To the reader: each result here is what a machine-learned model estimates the named functional would give, not a calculation or measurement. Some random noise has been added.

Our surrogate r2SCAN estimate of the bulk-to-interface transfer energy (dopant energy at the best interface site minus that in the semiconductor) for Pt at an interstitial site at the interface between ZrGa (relaxed from COD 1522708) and Si(110) (remark: an idealized interface) is -2.55 eV.
In the case of Sc at an interstitial site at the buried interface of V-covered Si(110) (remark: an idealized interface), the dopant segregation energy from surrogate r2SCAN is about -3.0 eV.
Density functional theory with surrogate r2SCAN puts the best-site segregation energy for the N interstitial at an interface site in the MoN/Si(001) stack (remark: an idealized interface) at -1.50 eV.
Note that the surrogate r2SCAN segregation energy (dopant energy at the best interface site minus that inside the semiconductor) for the N_i defect in the interfacial region of BaGe6 (relaxed from COD 4341768)/Si(001) (remark: an idealized interface) is -2.3 eV.
The value we adopt for the surrogate r2SCAN interfacial segregation energy of interstitial Na in the interfacial region of Li/SiGe(110) (remark: an idealized interface) is -0.7 eV.
The energy of segregation (dopant at the optimal interface site minus dopant in the semiconductor) obtained with surrogate r2SCAN for the Pt interstitial at the junction of NbPt2 (relaxed from COD 1523673) and Si(111) (remark: an idealized interface) is about -2.1 eV.
Note on one Mn atom in an interstitial position at the plane of contact between Hf3Si2 and Si(111) (remark: an idealized interface): segregation energy (minimum dopant energy over interface sites minus its energy within the semiconductor) with surrogate r2SCAN is -2.3 eV.
With surrogate r2SCAN, the bulk-to-interface transfer energy (dopant energy at the best interface site minus that in the semiconductor) for the F interstitial at an interface site in the amorphous SiO2/Ge(001) stack (remark: an idealized interface; a learned potential made the glass) is -1.92 eV.
Checked the surrogate r2SCAN bulk-to-interface segregation energy for interstitial O located at the Si(001)/Gd boundary (remark: an idealized interface) and got -1.6 eV.
